{"formula": "ScAlB2O6", "sg": "#167", "xc": "ML-PBE0", "estimated band gap [eV]": 7.33}
{"formula": "Nb2VO5", "sg": "#4", "xc": "ML-HSE06", "estimated band gap [eV]": 0.98}